Surrogate-model predictions

Compound  Theory  Remark  Work of separation [J m⁻²]
cubic Al (100)/hexagonal Cd (10-11) junction  ML-predicted r²SCAN+rVV10  -  1.52
Fm-3m Al(100) on P63mc CdBr2(0001)  ML-predicted r²SCAN+rVV10  this method failed a lab check: work of separation  0.22
hexagonal AcCl3 (10-10)/trigonal Mg4Ta2O9 (0001) junction  ML-predicted r²SCAN+rVV10  -  0.29
rhombohedral LaAlO3 (10-14)/orthorhombic Ca3GeO (121) junction  ML-predicted r²SCAN+rVV10  -  1.09